Approximate values from a learned model for known or invented materials (not simulated directly).

Crystal, Functional, Remark, Work of separation W_sep [J/m²]
orthorhombic perovskite YScO₃ (100) on a hexagonal Si₃N₄ (10-10) substrate, ML-r2SCAN+rVV10, this method failed a lab check, 2.63
"R-3c Zr3O(0001) on Fm-3m BaS(100), fit 2", ML-r2SCAN+rVV10, this method failed a lab check, 1.20
I4/mmm HfH2(101) on Cmce Ba5Sb4(001), ML-r2SCAN+rVV10, this method failed a lab check, 0.77
P63/mmc Ti(0001) on I-4 ZnIn2Te4(100), ML-r2SCAN+rVV10, this method failed a lab check, 2.08
"Fm-3m NbC(100) on Pm-3m ThRh3(100), fit 3", ML-r2SCAN+rVV10, this method failed a lab check, 3.79
"B2 NdZn (110) on a cubic BAs (100) substrate, lattice match 3", ML-r2SCAN+rVV10, this method failed a lab check, 2.49
R-3m PtCoO2(0001) on R-3c AlF3(0001), ML-r2SCAN+rVV10, this method failed a lab check, 1.91
orthorhombic CaB₂O₄ (101) on a t-ZrO₂ (001) substrate, ML-r2SCAN+rVV10, this method failed a lab check, 1.10